Estimates, from a fitted model

# ML-estimated thermal conductivity [W/(m K)]
SnCoB: 27
GaKTe₂: 1.3
EuAgPS₄: 0.9
PtSnZr: 10
Mg₂Ge₀.₉Si₀.₁: 4.3
Pb₀.₄₃Sn₀.₅₇Se: 1.0
Nb₀.₄Ta₁.₆SC: 18
Ag2I3K: 0.19
Bi₂Cd₂Yb: 2.0
Hg₄Ta₃I: 9
SrSe₃O₇: 1.4
W₂Ho₆S₁₃: 1.5
F8LuNa2Y: 3.4
CrTmSb (#216): 3.4
Sc₀.₄₁Yb₁.₅₉Si₂O₇: 3.9
Ti1.015S0.6Se1.4: 3.0